Estimates, from a fitted model

Columns: ML-estimated rigidity modulus [gigapascals]; ML-estimated hardness [gigapascals]
Ti0.96Ga0.04: 46, 2.34
Li2Lu2N2O9: 35, 2.40
Na2Li6Mn3CrO10: 58, 5.4
Al(MnTe)2: 18, 2.31
PdSe0.2O0.8: 37, 4.59
K3RhO3: 15, 2.25
AgVTeO5: 23, 3.19
Mg2Si0.44Sn0.55Bi0.0097Sb0.0003: 39, 3.99
Ca3CeGe2: 28, 3.12
Cs0.3Rb0.7YTe3O8: 21, 3.30
Eu2Dy6Al6Ni3O24: 90, 13.5
Sr5MnSb2O11: 61, 6.2
Mn3Fe4Cu2Si3O16: 50, 7.5
Mn2SO4: 30, 3.69
Gd3Co5O12: 90, 12.9
NbC0.6362Se0.3278: 110, 6.6